According to ML-r²SCAN+rVV10, Fm-3m Rh(100) on Ia-3 Y2O3(110) (remark: this method failed a lab check) has a work of separation of 1.65 J/m2. At the ML-r²SCAN+rVV10 level, LaAlO3(110) [Pm-3m] on top of KI(100) [Fm-3m], lattice match 2 (remark: this method failed a lab check) shows a work of separation of 0.37 J/m2. According to ML-r²SCAN+rVV10, YAg(100) [Pm-3m] on top of W2B(211) [I4/mcm] (remark: this method failed a lab check) has a work of separation of 3.68 J/m2. At the ML-r²SCAN+rVV10 level, P-3m1 CaMg2As2(0001) on Pnma Pt2Ge3(100) (remark: this method failed a lab check) shows a work of separation of 1.68 J/m2.